ML estimates.

Calculations on the Ba0.5Ca0.5Zr0.75Sn0.25O3–PbZr0.25Sn0.75O3 heterointerface grown on PbSnO3(001) with an ML model of a dielectric-dependent hybrid with spin–orbit coupling (remark: this method failed a lab check) yield a barrier height for electrons going from the first layer to the second layer of -1.35 eV.
Calculations on the β-AlGaO3–β-AlSc0.25Ga0.75O3 heterointerface grown on β-Al1.25In0.5Ga0.25O3(001) with an ML model of a dielectric-dependent hybrid with spin–orbit coupling (remark: this method failed a lab check) yield a barrier height for electrons going from the first layer to the second layer of 0.19 eV.
Calculations on the β-Al0.25In0.25Ga1.5O3–β-Al1.25Ga0.75O3 heterointerface grown on β-Ga2O3(010) with an ML model of a dielectric-dependent hybrid with spin–orbit coupling (remark: this method failed a lab check) yield a barrier height for electrons going from the first layer to the second layer of 1.29 eV.
Calculations on K0.5Na0.5TaO3/Ca0.5Pb0.5SnO3 on BaSnO3(001) with an ML model of a dielectric-dependent hybrid with spin–orbit coupling (remark: this method failed a lab check) yield a barrier height for electrons going from the first layer to the second layer of 0.02 eV.